# Learned estimates of DFT results

Task: estimate the ML-r2SCAN+rVV10 result for P42/mnm IrO2(100) on Pm-3n Mo3Si(110) (remark: this method failed a lab check).
Answer: work of separation (WoS) 5.0 J m⁻²

Q: What does an ML model of the study of adsorption in HSE06 (starting from r2SCAN's structures) give for Ge₄Ni₄Ti₃Y(0001) (R3m, rhombohedral)?
A: The Ead of Cl using HSE06 is -2.7 eV.

Q: What does ML-r2SCAN+rVV10 give for PaSnB2Te6 (C2/m)?
A: The B0 is 24 GPa.

Task: estimate the ML model of a dielectric-dependent hybrid + spin-orbit coupling result for β-Al0.25In0.5Ga1.25O3/β-Al1.25In0.5Ga0.25O3 on β-Ga2O3(−201) (remark: this method failed a lab check).
Answer: valence-band offset (first layer minus the second layer) 0.3 eV

Task: estimate the ML-r2SCAN+rVV10 result for Tl3GaSb4 (P-43m) (remark: without LO-TO splitting).
Answer: maximum zone-center phonon frequency (no LO-TO splitting) 175 cm^-1

Q: What does ML-r2SCAN+rVV10 give for monolayer PbI2 on Pt3Sn(111)?
A: The work per unit area to rigidly separate the interface is 0.3 J m⁻².

Q: What does ML-r2SCAN with HSE06 band edges give for BAs(001) covered by YB₁₂ (remark: this method failed a lab check)?
A: The n-type Schottky barrier height is 1.1 eV.

Q: What does ML-r²SCAN give for FeIr₂Mn₃ (Amm2, orthorhombic)?
A: The B0 is 169 GPa.

Q: What does ML-r²SCAN give for the (011) surface of Ti4CoCa2 (Cmcm)?
A: The surface energy per unit area is 1.0 J m⁻².

Task: estimate the ML-r2SCAN+rVV10 result for LaMn₆Ni(103) (P4/mmm, tetragonal).
Answer: surface energy per unit area 1.6 J m⁻²

Q: What does ML-r²SCAN give for AlNb₄(311̄) (C2/m, monoclinic)?
A: The electron work function is 4.5 eV.

Task: estimate the ML-r²SCAN result for Pb₅S₄Te(101) (I4/m, tetragonal).
Answer: surface energy per unit area 0.3 J m⁻²

Task: estimate the ML-r²SCAN result for C₇H₄N₄S (Pm, monoclinic).
Answer: electronic dielectric constant 3.2

Q: What does an ML model of the study of adsorption in HSE06+D4 (starting from r2SCAN's structures) give for Pt₂ScSi(130) (Cmcm, orthorhombic)?
A: The CO adsorption energy (HSE06+D4) is -1.5 eV.

Task: estimate the ML-r2SCAN+U result for BAsO4 (Pmn21).
Answer: predicted VBM–CBM gap 4.9 eV

Q: What does ML-r²SCAN give for Mg₇MnNi₂Sc₇Sn₉Zn₇ (P1, triclinic)?
A: The formation energy from the elements is -0.4 eV atom⁻¹.